Properties predicted by machine learning for possibly hypothetical materials (not simulated directly).

Task: estimate the ML-r2SCAN+rVV10 result for Cs2K2ZnSb2 (R-3m, rhombohedral).
Answer: heat of formation -0.5 eV/atom

Q: What does ML-r2SCAN give for TiTa2Ni (F-43m, cubic)?
A: The heat of formation is -0.1 eV/atom.